Surrogate-model predictions

At the ML-predicted r²SCAN+rVV10 level, the Bi(0001)/Mo-ended Mo$_{3}$Si(001) interface (remark: this method has passed no lab check, and failed one on pairs that react) shows a work of separation (WoS) of 2.03 J/m^2.